According to ML-HSE06 hybrid DFT, magnesium on the copper site in copper indium diselenide (CuInSe2) [I-42d, tetragonal] (remark: further charges may be stable) has a transition level above valence band (+1/0) of 0.78 eV.

According to ML-r2SCAN meta-GGA, a V2Ga5 contact on AlP(001) has an interface energy of 1.18 J/m².